Surrogate-model predictions

[estimated r²SCAN+rVV10] Hf(101̄1)/ZrB₂(112̄0) interface: work of separation = 5.01 J/m²
[estimated r²SCAN+rVV10] ZrTe(101̄0)/Pd₇Se₂(001) interface: work of separation = 1.45 J/m²
[estimated r²SCAN+rVV10] Ag(111)/orthorhombic SrZrO₃(010) interface (remark: this method failed a lab check: work of separation): work of separation = 0.89 J/m²
[estimated r²SCAN+rVV10] SrHg(100)/NdSe₂(100) interface (remark: this method failed a lab check: work of separation): work of separation = 1.31 J/m²
[estimated r²SCAN+rVV10] Tb(0001)/SrMg₂Sb₂(0001) interface (remark: this method failed a lab check: work of separation): work of separation = 1.7 J/m²
[estimated r²SCAN+rVV10] PbS(100)/AgCl(100) interface: work of separation = 0.56 J/m²
[estimated r²SCAN+rVV10] MgB₂(0001)/NbGa₃(112) interface: work of separation = 3.82 J/m²
[estimated r²SCAN+rVV10] P4/mbm RbAlF4(001) on P4/nmm BaHCl(001): work of separation = 0.07 J/m²
[estimated r²SCAN+rVV10] Ag(111)/Sn(101) interface: work of separation = 1.51 J/m²
[estimated r²SCAN+rVV10] Ag₂BaGeS₄(100)/rhombohedral InSe(0001) interface: work of separation = 0.25 J/m²
[estimated r²SCAN+rVV10] P63/mmc Sr(0001) on C2221 Y3TaO7(110) (remark: this method failed a lab check: work of separation): work of separation = 1.05 J/m²
[estimated r²SCAN+rVV10] Sb₂S₃(101)/LiC(011) interface: work of separation = 0.34 J/m²